Estimated by a model fitted to DFT

## monoclinic HfO2, In-Se pair (InHf–SeO)
ML-estimated HSE06 results
E_b (isolated defects minus complex) for Fermi level at the host's own trapped hole's level: 1.27 eV

## 3C-SiC (F-43m), B on Si's site next to Sn on Si's site
estimated HSE06 results
remark: shallow levels aren't counted
E(0/−1) - E_VBM: 0.48 eV

## wurtzite GaN (P63mc), Mg-vacancy pair (MgGa–VGa)
ML-predicted HSE06 results
E_b (isolated defects minus complex) for (Mg_Ga–v_Ga)^-3 formed from Mg_Ga^-1 + v_Ga^-2: -0.62 eV